{"formula": "P6/mmm ThIr5(10-10) on Pm-3m KTaO3(110)", "xc": "ML-r2SCAN+rVV10", "shortest nearest-neighbour distance across the interface [Å]": 2.12}
{"formula": "Ba2Nb5O9 (001) [P4/mmm]/Xe (110) [Fm-3m]", "xc": "ML-r2SCAN+rVV10", "shortest nearest-neighbour distance across the interface [Å]": 3.49}
{"formula": "WTe2 (001) [Pmn2_1]/ScB12 (111) [Fm-3m]", "xc": "ML-r2SCAN+rVV10", "shortest nearest-neighbour distance across the interface [Å]": 2.56}
{"formula": "P3121 IrGe4(10-10) on Pmn21 Cu3AsS4(110)", "xc": "ML-r2SCAN+rVV10", "shortest nearest-neighbour distance across the interface [Å]": 2.31}
{"formula": "KMgF3 (100) [Pm-3m]/Ge2Sb2Te5 (0001) [P-3m1]", "xc": "ML-r2SCAN+rVV10", "shortest nearest-neighbour distance across the interface [Å]": 3.21}
{"formula": "LuS (100) [Fm-3m]/BaZnF4 (010) [Cmc2_1], fit 2", "xc": "ML-r2SCAN+rVV10", "shortest nearest-neighbour distance across the interface [Å]": 2.15}
{"formula": "Cu3NbSe4 (110) [P-43m]/LuPd (111) [Pm-3m]", "xc": "ML-r2SCAN+rVV10", "shortest nearest-neighbour distance across the interface [Å]": 2.45}
{"formula": "Ti3Al (0001) [P6_3/mmc]/Li2O (111) [Fm-3m]", "xc": "ML-r2SCAN+rVV10", "shortest nearest-neighbour distance across the interface [Å]": 2.14}
{"formula": "KCl (100) [Fm-3m]/La2TiO5 (001) [Pnma]", "xc": "ML-r2SCAN+rVV10", "shortest nearest-neighbour distance across the interface [Å]": 2.56}
{"formula": "Pt2Si (100) [I4/mmm]/ZnAl2Te4 (100) [I-4]", "xc": "ML-r2SCAN+rVV10", "shortest nearest-neighbour distance across the interface [Å]": 2.46}
{"formula": "W2C (101) [Pbcn]/YCuO2 (11-22) [P6_3/mmc], fit 2", "xc": "ML-r2SCAN+rVV10", "shortest nearest-neighbour distance across the interface [Å]": 1.96}
{"formula": "Pt3Si (10-1) [C2/m]/Ge4As2Te7 (0001) [R-3m]", "xc": "ML-r2SCAN+rVV10", "shortest nearest-neighbour distance across the interface [Å]": 2.54}
{"formula": "YSe (100) [Fm-3m]/GaP (110) [F-43m]", "xc": "ML-r2SCAN+rVV10", "shortest nearest-neighbour distance across the interface [Å]": 2.73}
{"formula": "I41md NbP(001) on C2/m Ga4GeO8(001)", "xc": "ML-r2SCAN+rVV10", "shortest nearest-neighbour distance across the interface [Å]": 2.02}
{"formula": "Si3N4 (10-10) [P31c]/CdS (11-20) [P6_3mc]", "xc": "ML-r2SCAN+rVV10", "shortest nearest-neighbour distance across the interface [Å]": 2.08}
{"formula": "P-1 HfZrO4(001) [baddeleyite (001)] on I-4 Cu2ZnSnS4(100)", "xc": "ML-r2SCAN+rVV10", "shortest nearest-neighbour distance across the interface [Å]": 1.90}